Surrogate-model predictions

With ML-HSE06, we obtain for Cr in an interstitial position paired with a substitutional Pd dopant in Si a binding energy of the complex for neutral defects (positive = bound) of 1.64 eV.
With surrogate HSE06, we obtain for Be in an interstitial position paired with a Se dopant on a N site in AlN (remark: shallow levels aren't counted) a transition level ε(0/+) measured from the VBM of 5.13 eV.
With ML-HSE06, we obtain for N in an interstitial position paired with F in an interstitial position in rutile GeO$_2$ a binding energy of the complex for F$_{\mathrm{i}}$′ + N$_{\mathrm{i}}^{•}$ → (F$_{\mathrm{i}}$–N$_{\mathrm{i}}$)$^{×}$ (positive = bound) of 1.43 eV.
Calculations on a W dopant on a Zr site paired with a La dopant on a Zr site in monoclinic ZrO$_2$ (P2$_1$/c, #14) with ML-predicted HSE06 yield a binding energy of the complex for neutral defects (positive = bound) of 3.19 eV.
Calculations on Na in an interstitial position paired with a Ga dopant on a Zr site in HfZrO$_4$ (Pc, #7) (an ordered alloy) with ML-predicted HSE06 yield a binding energy of the complex for Fermi level in the middle of the gap (positive = bound) of 0.69 eV.
Calculations on Na in an interstitial position paired with a Be dopant on a Si site in 4H-SiC (P6$_3$mc, #186) with estimated HSE06 (remark: shallow levels aren't counted) yield a transition level ε(-/0) measured from the VBM of 0.55 eV.
Calculations on Te migration by the interstitial mechanism in La2O3 (P-3m1) (hexagonal, charge +2) with ML-predicted r²SCAN yield a migration barrier of 1.09 eV.
Calculations on a vacancy on the Hf sublattice paired with a B dopant on a Hf site in monoclinic HfO$_2$ (P2$_1$/c, #14) with ML-predicted HSE06 (remark: shallow levels aren't counted) yield a transition level ε(3-/-) measured from the VBM of 2.04 eV.